SrMgNiAg2 (space group P4/mmm); ML-r²SCAN; imaginary part of the interband dielectric function at 1.5 eV 17.0
Sc8Sn5Sb9Ir8Pt6 (space group P2/m); ML-r²SCAN; imaginary part of the interband dielectric function at 1.5 eV 17.9
rhombohedral RhV₃Zr₂ (space group R3̄m, No. 166); ML-r²SCAN; imaginary part of the interband dielectric function at 1.5 eV 46.8
monoclinic Ru₂Ir₈VMn (space group P2/m, No. 10); ML-r²SCAN; imaginary part of the interband dielectric function at 1.5 eV 54.0
Zr6VRh2 (space group C2/m); ML-r²SCAN; imaginary part of the interband dielectric function at 1.5 eV 33.8
orthorhombic Ru₄Ir₃Cr₄Al₃Zr (space group Amm2, No. 38); ML-r²SCAN; imaginary part of the interband dielectric function at 1.5 eV 35.0
monoclinic AsS₅ (space group P2₁/m, No. 11); ML-r²SCAN+rVV10; imaginary part of the interband dielectric function at 1.5 eV 2.40
VMo2S6 (space group P42/mnm); ML-r²SCAN+U; imaginary part of the interband dielectric function at 1.5 eV 8.8
orthorhombic AgZr₄N₂ (space group Cmcm, No. 63); ML-r²SCAN; imaginary part of the interband dielectric function at 1.5 eV 22.7
hexagonal ScAs₂ (space group P6/mmm, No. 191); ML-r²SCAN; imaginary part of the interband dielectric function at 1.5 eV 18.3
tetragonal IrHf₂ (space group I4/mmm, No. 139); ML-r²SCAN; imaginary part of the interband dielectric function at 1.5 eV 22.2
cubic Pt₁₂Pd₉Ir₄Fe₃Ga₁₆ (space group I4̄3m, No. 217); ML-r²SCAN; imaginary part of the interband dielectric function at 1.5 eV 25.8
tetragonal SnInAu₂Ba (space group P4/nmm, No. 129); ML-r²SCAN; imaginary part of the interband dielectric function at 1.5 eV 22.9
orthorhombic Rh₆Ga₁₈Mg₂Lu₆Ca₅ (space group Immm, No. 71); ML-r²SCAN; imaginary part of the interband dielectric function at 1.5 eV 26.2
tetragonal Pb₂Cu₂Nb₃ (space group I4/mmm, No. 139); ML-r²SCAN; imaginary part of the interband dielectric function at 1.5 eV 25.4
Mn3Ni (space group P21/m); ML-r²SCAN; imaginary part of the interband dielectric function at 1.5 eV 23.3
YScBiTe (space group P63/mmc); ML-r²SCAN+rVV10; imaginary part of the interband dielectric function at 1.5 eV 10.5
MgPd8Te2 (space group C2/m); ML-r²SCAN; imaginary part of the interband dielectric function at 1.5 eV 25.8
monoclinic Au₅Cu₂Pd₅ (space group C2/m, No. 12); ML-r²SCAN; imaginary part of the interband dielectric function at 1.5 eV 21.7
orthorhombic Mg₃IrBa (space group Imma, No. 74); ML-r²SCAN; imaginary part of the interband dielectric function at 1.5 eV 9.0
hexagonal CoHf₆Si₂ (space group P6̄2m, No. 189); ML-r²SCAN; imaginary part of the interband dielectric function at 1.5 eV 23.7
tetragonal Bi₂BeCa (space group I4/mmm, No. 139); ML-r²SCAN+rVV10; imaginary part of the interband dielectric function at 1.5 eV 3.57
monoclinic SnCuSiP₃ (space group Cm, No. 8); ML-r²SCAN; imaginary part of the interband dielectric function at 1.5 eV 3.88
tetragonal Sc₂Tl₄Ag₃As₈Pd₃ (space group P4̄m2, No. 115); ML-r²SCAN; imaginary part of the interband dielectric function at 1.5 eV 22.3
tetragonal CuInPt₂Ac (space group P4/nmm, No. 129); ML-r²SCAN; imaginary part of the interband dielectric function at 1.5 eV 18.4
orthorhombic RhPt₃Ir₂Ni₂ (space group Pnma, No. 62); ML-r²SCAN; imaginary part of the interband dielectric function at 1.5 eV 45.9
monoclinic Zn₄Sn₂Ni₃ (space group C2/m, No. 12); ML-r²SCAN; imaginary part of the interband dielectric function at 1.5 eV 22.2
Ta8Si3Ge (space group P3); ML-r²SCAN; imaginary part of the interband dielectric function at 1.5 eV 28.8
tetragonal Sn₂Pt₉Cd (space group P4/mmm, No. 123); ML-r²SCAN; imaginary part of the interband dielectric function at 1.5 eV 38.8
W3Ni5 (space group Cmmm); ML-r²SCAN; imaginary part of the interband dielectric function at 1.5 eV 36.9
triclinic Cr₄Ti₄Zr₄GeC₇ (space group P1, No. 1); ML-r²SCAN; imaginary part of the interband dielectric function at 1.5 eV 23.2
orthorhombic Sn₇Co₂Ag₃ (space group Cmmm, No. 65); ML-r²SCAN; imaginary part of the interband dielectric function at 1.5 eV 34.4